Task: estimate the ML-r2SCAN+rVV10 result for melt-quenched amorphous Al$_{79}$N$_{11}$C$_{10}$ (density 2.457 g/cm³) (remark: a learned potential made the glass).
Answer: formation energy per atom (E$_{form}$) -0.08 eV per atom

Q: What does ML-r2SCAN+rVV10 give for amorphous C67Sn19O10H4 at 2.655 g/cm³ (remark: a learned potential made the glass)?
A: The formation energy per atom (E$_{form}$) is 0.18 eV per atom.

Task: estimate the ML-r2SCAN+rVV10 result for melt-quenched amorphous Si$_{0.42}$Sr$_{0.37}$B$_{0.21}$O$_{0.68}$N$_{0.56}$ (remark: a learned potential made the glass).
Answer: formation energy per atom (E$_{form}$) -2.21 eV per atom

Task: estimate the ML-r²SCAN result for amorphous Co60B26P14 (remark: a learned potential made the glass).
Answer: formation energy per atom (E$_{form}$) -0.11 eV per atom

Q: What does ML-r2SCAN+rVV10 give for melt-quenched amorphous SnO$_2$-ZnO-WO$_3$ (molar ratio 49:38:13) (remark: a learned potential made the glass)?
A: The formation energy per atom (E$_{form}$) is -1.79 eV per atom.

Task: estimate the ML-r2SCAN+rVV10 result for melt-quenched amorphous Si$_{0.96}$Ge$_{0.04}$O$_{0.84}$N$_{0.77}$ (remark: a learned potential made the glass).
Answer: formation energy per atom (E$_{form}$) -1.90 eV per atom

Task: estimate the ML-r2SCAN+rVV10 result for amorphous N62Mg38 oxide (remark: a learned potential made the glass).
Answer: formation energy per atom (E$_{form}$) -1.74 eV per atom

Q: What does ML-r²SCAN give for a-Ni$_{56}$Ba$_{27}$Nb$_{17}$ (remark: a learned potential made the glass)?
A: The formation energy per atom (E$_{form}$) is -0.01 eV per atom.

Task: estimate the ML-r2SCAN+rVV10 result for melt-quenched amorphous SiO$_2$-B$_2$O$_3$-GeO$_2$ (molar ratio 62.4:27.4:10.2) (remark: a learned potential made the glass).
Answer: formation energy per atom (E$_{form}$) -2.69 eV per atom

Q: What does ML-r2SCAN+rVV10 give for melt-quenched amorphous Ge$_{45}$S$_{28}$Se$_{27}$ (remark: a learned potential made the glass)?
A: The formation energy per atom (E$_{form}$) is -0.18 eV per atom.

Task: estimate the ML-r2SCAN+rVV10 result for melt-quenched amorphous ZnO-In$_2$O$_3$ (27.4 mol% In$_2$O$_3$, balance ZnO) (remark: a learned potential made the glass).
Answer: formation energy per atom (E$_{form}$) -1.64 eV per atom

Q: What does ML-r2SCAN+rVV10 give for melt-quenched amorphous Si$_{0.57}$Zr$_{0.16}$Al$_{0.14}$Y$_{0.13}$O$_{1.65}$N$_{0.14}$ (remark: a learned potential made the glass)?
A: The formation energy per atom (E$_{form}$) is -3.04 eV per atom.

Q: What does ML-r²SCAN give for a-Co$_{60}$Fe$_{21}$B$_{19}$ (remark: a learned potential made the glass)?
A: The formation energy per atom (E$_{form}$) is 0.02 eV per atom.

Q: What does ML-r2SCAN+rVV10 give for melt-quenched amorphous Se$_{62}$Ge$_{28}$P$_{10}$ (remark: a learned potential made the glass)?
A: The formation energy per atom (E$_{form}$) is -0.14 eV per atom.

Task: estimate the ML-r2SCAN+rVV10 result for melt-quenched amorphous TiO$_2$-SnO$_2$-Nb$_2$O$_5$-Bi$_2$O$_3$ (molar ratio 44.7:31.1:13:11.2) (remark: a learned potential made the glass).
Answer: formation energy per atom (E$_{form}$) -2.56 eV per atom

Q: What does ML-r2SCAN+rVV10 give for amorphous Ga85Al15 oxynitride with 85% N (remark: a learned potential made the glass)?
A: The formation energy per atom (E$_{form}$) is -1.03 eV per atom.

Q: What does ML-r2SCAN+rVV10 give for melt-quenched amorphous Hf$_{0.75}$Al$_{0.25}$O$_{1.04}$N$_{0.56}$ (remark: a learned potential made the glass)?
A: The formation energy per atom (E$_{form}$) is -2.88 eV per atom.

Task: estimate the ML-r2SCAN+rVV10 result for amorphous Cr64Al36 oxide (remark: a learned potential made the glass).
Answer: formation energy per atom (E$_{form}$) -2.43 eV per atom

Q: What does ML-r2SCAN+rVV10 give for amorphous Sn57Ge28In15 oxide (remark: a learned potential made the glass)?
A: The formation energy per atom (E$_{form}$) is -1.72 eV per atom.

Q: What does ML-r2SCAN+rVV10 give for melt-quenched amorphous Hf$_{0.57}$Si$_{0.22}$Ca$_{0.21}$O$_{1.21}$N$_{0.38}$ (remark: a learned potential made the glass)?
A: The formation energy per atom (E$_{form}$) is -2.99 eV per atom.

Task: estimate the ML-r2SCAN+rVV10 result for melt-quenched amorphous ZrO$_2$-Bi$_2$O$_3$-GeO$_2$-Al$_2$O$_3$ (molar ratio 74.6:7.9:12.4:5.1) (remark: a learned potential made the glass).
Answer: formation energy per atom (E$_{form}$) -3.13 eV per atom

Q: What does ML-r2SCAN+rVV10 give for melt-quenched amorphous In$_2$O$_3$-SiO$_2$ (molar ratio 44.9:55.1) (remark: a learned potential made the glass)?
A: The formation energy per atom (E$_{form}$) is -2.26 eV per atom.

Task: estimate the ML-r2SCAN+rVV10 result for melt-quenched amorphous C$_{91}$Si$_9$ (density 2.985 g/cm³) (remark: a learned potential made the glass).
Answer: formation energy per atom (E$_{form}$) 0.57 eV per atom

Q: What does ML-r2SCAN+rVV10 give for melt-quenched amorphous SrO-Ta$_2$O$_5$-SiO$_2$ (molar ratio 69:17:14) (remark: a learned potential made the glass)?
A: The formation energy per atom (E$_{form}$) is -3.25 eV per atom.

Q: What does ML-r2SCAN+rVV10 give for melt-quenched amorphous Ta$_2$O$_5$-TiO$_2$-Sc$_2$O$_3$ (molar ratio 55.2:40:4.8) (remark: a learned potential made the glass)?
A: The formation energy per atom (E$_{form}$) is -3.13 eV per atom.

Q: What does ML-r²SCAN give for amorphous Fe52Co24Al11Zr13 (remark: a learned potential made the glass)?
A: The formation energy per atom (E$_{form}$) is -0.03 eV per atom.

Q: What does ML-r2SCAN+rVV10 give for melt-quenched amorphous Hf$_{0.9}$Al$_{0.1}$O$_{1.62}$N$_{0.22}$ (remark: a learned potential made the glass)?
A: The formation energy per atom (E$_{form}$) is -3.43 eV per atom.

Q: What does ML-r2SCAN+rVV10 give for melt-quenched amorphous ZrO$_2$-La$_2$O$_3$-Bi$_2$O$_3$-TeO$_2$ (molar ratio 58.6:14.6:12.7:14) (remark: a learned potential made the glass)?
A: The formation energy per atom (E$_{form}$) is -2.96 eV per atom.

Q: What does ML-r2SCAN+rVV10 give for amorphous In78W18Ga4 oxide (remark: a learned potential made the glass)?
A: The formation energy per atom (E$_{form}$) is -1.91 eV per atom.

Q: What does ML-r2SCAN+rVV10 give for amorphous Hf47Si42Al11 oxide (remark: a learned potential made the glass)?
A: The formation energy per atom (E$_{form}$) is -3.31 eV per atom.

Q: What does ML-r2SCAN+rVV10 give for amorphous As7Ge8Se70Te15 (remark: a learned potential made the glass)?
A: The formation energy per atom (E$_{form}$) is 0.01 eV per atom.

Task: estimate the ML-r2SCAN+rVV10 result for melt-quenched amorphous TeO$_2$-ZrO$_2$-Ta$_2$O$_5$-Bi$_2$O$_3$ (molar ratio 66.3:25:4.9:3.8) (remark: a learned potential made the glass).
Answer: formation energy per atom (E$_{form}$) -1.90 eV per atom